These calculated values have been blurred a little, so none is exact.

For the segregation energy (from the interior of Si) of tellurium occupying Ge or Si lattice sites at the interface of Si₀.₅Ge₀.₅ on (001)-oriented silicon (1.69×10¹⁴ per cm²) (remark: the alloy is an ordered stand-in), approximate r²SCAN yields about -0.06 eV.
Entry for a calcium-for-aluminum substitution neighboring the hydrogen interstitial (Ca_{Al}–Hᵢ) in wurtzite aluminium nitride (P6₃mc): approximate HSE06 binding energy (positive if they attract) (Ca_Al(-1) + H_i(-1) → Ca_Al–H_i(-2)) = about 0.09 eV.
In this work, the conduction offset (film less substrate) for a rhombohedral MoS₂(0001)/tetragonal ZnSnAs₂(110) heterostructure at the approximate r2SCAN+rVV10 with HSE06 band edges level is 0.38 eV.
Based on approximate r²SCAN, the binding energy (positive if they attract) (Ga_Al(0) + Ga_Al(0) → Ga_Al–Ga_Al(0)) for a gallium-for-aluminum substitution neighboring a gallium-for-aluminum substitution (GaAl–GaAl) in α-aluminium oxide is estimated at -0.03 eV.
For S_Si at the a-Ni₀.₅₀Si₀.₅₀/Si contact (plane 1, site 1, 4 Si neighbours, sample 3), we find the approximate r2SCAN (Ansatz, on VASP's structure) shift of the electron barrier to be about -0.8 eV.
For In substituting for Ge or Si at the Ge/Si(110) heterointerface (1.59×10¹⁴ per cm²), approximate HSE06 gives the segregation energy (from the interior of Si) as about -0.4 eV.
At the approximate r²SCAN level, the activation energy of diffusion for diffusion of nickel-site ruthenium via nickel vacancies in nickel (Fm-3m, fcc) is about 2.81 eV.
In the approximate HSE06 description of a germanium substitutional neighboring a vacancy (GeSi–VSi) in diamond cubic elemental silicon, the binding energy (positive if they attract) (between neutral defects) is about -0.4 eV.
The transition level above valence band (+1/-1) that approximate HSE06 assigns to a niobium-for-hafnium substitution neighboring an oxygen interstitial (Nb_{Hf}–Oᵢ) in monoclinic hafnium dioxide (P2₁/c) (remark: Nb_Hf–O_i(+1) is lower with its parts further apart) is 2.20 eV.
Based on approximate r²SCAN, the energy relative to the main interface site (in place of Al, in the interior of Al0.5Ga0.5As) for Zn in place of Al or Ga at the interface of Al0.5Ga0.5As on GaAs(001) (1.56×10¹⁴ per cm²) is estimated at 0.1 eV.
According to approximate r2SCAN+rVV10, the work of separation for face-centered cubic Au(111) grown on monoclinic Al₂Ge₂O₇(11-1) (remark: this method failed a lab check: work of separation) equals about 0.88 J/m².
